1. MnNbTe (manganese niobium telluride) (F-43m, no. 216): ML-HSE06 predicted bandgap energy 0.76 eV
2. CoBi2P6Pd4Se2 (C2/m): ML-HSE06 predicted bandgap energy 0.00 eV
3. Na2Zn4O5 (sodium zinc oxide) (Pnnm, no. 58): ML-HSE06 predicted bandgap energy 2.62 eV
4. Ag2Ge3Sb2RhSe12 (R-3m, no. 166): ML-HSE06+D3 predicted bandgap energy 0.00 eV
5. Sr2HgSb2 (strontium mercury antimonide) (Cmc21, no. 36): ML-HSE06 predicted bandgap energy 0.51 eV
6. Sr3BiP (strontium bismuth phosphide) (P21/c, no. 14): ML-HSE06 predicted bandgap energy 1.01 eV
7. TiRhAs (titanium rhodium arsenide) (F-43m, no. 216): ML-HSE06 predicted bandgap energy 1.69 eV
8. YTlAgBiF9 (Cmmm, no. 65): ML-HSE06 predicted bandgap energy 2.12 eV
9. Ag5SiO4 (Pnnm): ML-HSEsol predicted bandgap energy 1.52 eV
10. Rb3Au2Br (P1): ML-HSE06 predicted bandgap energy 1.85 eV
11. W4SO12 (P4nc, no. 104): ML-HSE06 predicted bandgap energy 0.24 eV
12. N15H16O3S (Fdd2): ML-HSE06 predicted bandgap energy 3.07 eV
13. FrMgCoF6 (francium magnesium cobalt fluoride) (Imma, no. 74): ML-HSE06 predicted bandgap energy 3.90 eV
14. K2Rb4V2O9 (potassium rubidium vanadium oxide) (Cmm2, no. 35): ML-HSE06 predicted bandgap energy 4.43 eV
15. Ca2TiO4 (Pbam): ML-PBE0 predicted bandgap energy 5.30 eV
16. K2Ca5B4N8 (C2/c): ML-HSE06 predicted bandgap energy 3.59 eV